Estimates, from a fitted model

For each compound: ML-estimated volume per atom [Å³]; ML-estimated Debye characteristic temperature [K]; ML-estimated bulk modulus K [GPa]; ML-estimated formation enthalpy per atom [eV/atom]; ML-estimated Vickers hardness [HV]
NNiB$_2$ | 7.72, 781, 219, -0.41, 1634
Li2Be3Sr2F12 | 11.63, 411, 53, -3.72, 237
AsI$_5$ | 41.5, 101, 9.0, -0.06, 58
ZnFe$_{1.2}$Ga$_{0.8}$O$_4$ | 10.55, 557, 186, -1.93, 998
B2Nd3Cl3O6 [P63/m] | 15.21, 356, 87, -3.22, 422
BaNi$_2$C$_2$O$_6$F$_2$ | 11.43, 429, 74, -2.09, 428
Zr$_3$Ga$_2$O | 16.52, 378, 151, -1.44, 789